These calculated values have been blurred a little, so none is exact

Ge at a site normally held by Al and C occupying one Al site on neighbouring sites in α-Al2O3 was studied in approximate HSE06, where its +1/0 thermodynamic level below the CBM equals 3.08 eV.